Predictions of a model fitted to DFT:

Formula & Symmetry & Method & Remark & Result \\
\hline
interface between Eu and Ge(111) & - & ML-r²SCAN with HSE06 band edges & this method failed a lab check & electron barrier 0.51 eV \\
CaIn$_6$SiAs$_4$S$_6$ & P2/c & ML-G0W0 with spin-orbit coupling & - & predicted band gap 1.43 eV \\